Machine-learning estimates, not calculations

According to ML-predicted r²SCAN+rVV10, LiCoO2(0001)/BiO2(001) has a work of separation of 1.79 J/m².